cubic NaBr(110) on a monoclinic BiVO4(010) substrate by ML-r2SCAN+rVV10 (remark: this method failed a lab check) -> work of separation 0.56 J/m²
I41/amd YSi2(101) on I4/mmm MoSi2(001) by ML-r2SCAN+rVV10 (remark: this method failed a lab check) -> work of separation 2.35 J/m²
Pnma NaMgF3(001) on Fm-3m VN(100) by ML-r2SCAN+rVV10 (remark: this method failed a lab check) -> work of separation 0.98 J/m²
rutile RuO2(100) on a cubic LaRh2(100) substrate, lattice match 2 by ML-r2SCAN+rVV10 (remark: this method failed a lab check) -> work of separation 3.62 J/m²
I4/mmm In(110) on Cmcm BaZnOS(110), fit 2 by ML-r2SCAN+rVV10 (remark: this method failed a lab check) -> work of separation 0.99 J/m²
orthorhombic Co2Si(100) on a cubic SrTiO3(110) substrate by ML-r2SCAN+rVV10 (remark: this method failed a lab check) -> work of separation 1.94 J/m²
trigonal BiPO4(10-10) on a zinc-blende ZnTe(110) substrate by ML-r2SCAN+rVV10 (remark: this method failed a lab check) -> work of separation 0.35 J/m²
C15 NdPt2(110) on a fcc Pb(111) substrate by ML-r2SCAN+rVV10 (remark: this method failed a lab check) -> work of separation 2.05 J/m²
rhombohedral RbLaSe2(0001) on a tetragonal AgAlSe2(110) substrate, lattice match 2 by ML-r2SCAN+rVV10 (remark: this method failed a lab check) -> work of separation 0.18 J/m²
Pm-3m Ti3InN(111) on P-3m1 HfS2(0001) by ML-r2SCAN+rVV10 (remark: this method failed a lab check) -> work of separation 1.64 J/m²
tetragonal V8N(100) on a trigonal BaMg2As2(0001) substrate by ML-r2SCAN+rVV10 (remark: this method failed a lab check) -> work of separation 2.15 J/m²
Pnnm InS(010) on P212121 BaGeO3(001) by ML-r2SCAN+rVV10 (remark: this method failed a lab check) -> work of separation 0.68 J/m²